Rough figures, taken from calculations and perturbed at random

c-Si, substitutional C atom adjacent to Ni in an interstitial position
functional: approximate HSE06
binding energy ((C_Si-Ni_i)^0 formed from C_Si^0 + Ni_i^0, > 0 is attractive): -0.02 eV

ZnTe (F-43m), Si migration by the vacancy mechanism, zinc-blende, on Zn's site, paired with a vacancy of Zn, charge 0
functional: approximate r²SCAN
barrier to long-range migration in three dimensions: 2.08 eV

zinc-blende BN, P_i diffusion, q=-1
functional: approximate HSE06
remark: The r2SCAN search in the smaller supercell gave a path whose top lies 0.3 eV above this path's highest saddle in that same cell
barrier to long-range migration in three dimensions: 6.1 eV

monoclinic HfO2, Y-on-Hf substitution adjacent to F in an interstitial position
functional: approximate HSE06
remark: Y_Hf–F_i(+1) can rearrange into a lower defect; Y_Hf–F_i(+1) is lower with its parts further apart; the host may rearrange around Y_Hf–F_i(+1); a lower state of Y_Hf–F_i(+1) may be missing; Y_Hf–F_i(0) can rearrange into a lower defect; the host may rearrange around Y_Hf–F_i(0); Y_Hf–F_i can rearrange into a lower defect
(1+/0) defect level above the top of the valence band: 0.08 eV

2H-MoS2 (#194), Ti-on-Mo substitution adjacent to a S-site vacancy
functional: approximate HSE06
(1−/2−) defect level above the top of the valence band: 1.31 eV

SnO2 (P42/mnm), Mo migration by the interstitial mechanism, rutile, charge +3, unpaired electrons: 3
functional: approximate r²SCAN
remark: At the lowest form or the saddle a carrier is only weakly bound, and spreads over much of the supercell; If the spin changes on the way, to 1 unpaired electrons, the barrier in r2SCAN could be as low as 1.38 eV; If the spin changes on the way, to 1 unpaired electrons, the barrier in HSE06 could be as low as 1.51 eV
migration barrier height along [1 0 0]: 1.94 eV

TiC (Fm-3m), F migration by the interstitial mechanism, rock-salt
functional: approximate r²SCAN
barrier to long-range migration in three dimensions: 4.64 eV

monoclinic ZrO2, Mg-on-Zr substitution adjacent to an O-site vacancy
functional: approximate HSE06
remark: the host may rearrange around Mg_Zr–v_O(+2)
(2+/0) defect level above the top of the valence band: 0.8 eV

ordered Hf0.5Zr0.5O2 (#7), Ga-on-Hf substitution adjacent to a Ta-on-Hf substitution, ordered alloy phase
functional: approximate HSE06
remark: the host may rearrange around Ga_Hf–Ta_Hf(+2); the host may rearrange around Ga_Hf(+1)
binding energy (Fermi level at the host's own trapped hole's level, > 0 is attractive): -0.36 eV

rock-salt MgO, Au_i diffusion, q=+1
functional: approximate r²SCAN
barrier to long-range migration in three dimensions: 0.46 eV

beta-Ga2O3, Si-on-Ga substitution adjacent to a Zn-on-Ga substitution
functional: approximate HSE06
binding energy (Fermi level at the host's own trapped hole's level, > 0 is attractive): -0.2 eV

HfSiO4 (#141), La-on-Hf substitution adjacent to a Si antisite on the Hf site
functional: approximate HSE06
binding energy ((La_Hf-Si_Hf)^3- formed from La_Hf^1- + Si_Hf^2-, > 0 is attractive): -0.05 eV

theta-Al2O3 (C2/m), Mg on Al's site next to a vacancy of Al
functional: approximate HSE06
remark: the host may rearrange around Mg_Al–v_Al(+1); Mg_Al–v_Al can rearrange into a lower defect
(1+/1−) defect level below the bottom of the conduction band: 5.34 eV

GaP (F-43m), C migration by the interstitial mechanism, zinc-blende, charge 0
functional: approximate HSE06
barrier to long-range migration in three dimensions: 0.45 eV

zircon-type ZrSiO4, Si-site vacancy
functional: approximate HSE06
remark: the host may rearrange around v_Si(-1); v_Si can rearrange into a lower defect
(1−/4−) defect level above the top of the valence band: 3.51 eV

wurtzite BeO, B-on-Be substitution adjacent to a F-on-O substitution
functional: approximate HSE06
remark: B_Be–F_O can rearrange into a lower defect
acceptor ionization energy (0/1−): 7.78 eV